Calculated results with some random noise added

crystal; space group; system; functional; remark; result
MgO; Fm-3m; N on O's site next to Na on Mg's site; approximate HSE06 hybrid DFT; -; association energy for (N_O–Na_Mg)^× formed from N_O^• + Na_Mg′ (> 0 is attractive) 0.7 eV
4H-SiC; -; nearest-neighbor Be_Si–As_Si pair; approximate HSE06 hybrid DFT; -; association energy for Fermi energy at the conduction band edge (> 0 is attractive) 1.09 eV
BAs; F-43m; Te migration by the vacancy mechanism, zinc-blende, on As's site, paired with a vacancy of As, charge -2; approximate HSE06 hybrid DFT; "In r2SCAN the search met a form with two or more host atoms on other elements' sites, 8.0 eV under the path's top; The r2SCAN search in 64 sites also met a path whose top is at only about 7.8 eV; The program warned of excitonic_instability at the lowest form or on the highest hop, so an electronic state may not be the lowest"; ΔE_m for 3D migration 9.8 eV
ordered Hf0.5Zr0.5O2; Pc; nearest-neighbor Si_Hf–Mg_Hf pair, chemically ordered alloy; approximate HSE06 hybrid DFT; "some electrons of Mg_Hf–Si_Hf(-4) may be the host's own; Mg_Hf–Si_Hf(-4) may not be converged"; charge-state transition level (−2/−4) referenced to the VBM 5.63 eV
ZrO2; P21/c; F–vacancy pair moving on the O sublattice, monoclinic, singly positive; approximate r2SCAN meta-GGA; -; migration energy in the (1 0 0) plane 2.67 eV
zircon-type ZrSiO4; -; nearest-neighbor N_O–Al_Si pair; approximate HSE06 hybrid DFT; the host may rearrange around N_O(+4); association energy for (Al_Si–N_O)^••• formed from Al_Si′ + N_O^•••• (> 0 is attractive) 3.9 eV
monoclinic HfO2; -; nearest-neighbor Li_i–S_O pair; approximate HSE06 hybrid DFT; "some electrons of S_O–Li_i(0) may be the host's own; a level of S_O–Li_i may be missing"; association energy for neutral pair from neutral constituents (> 0 is attractive) -0.1 eV
corundum (Al2O3); -; nearest-neighbor O_i–H_i pair; approximate HSE06 hybrid DFT; -; charge-state transition level (+1/−1) referenced to the VBM 3.28 eV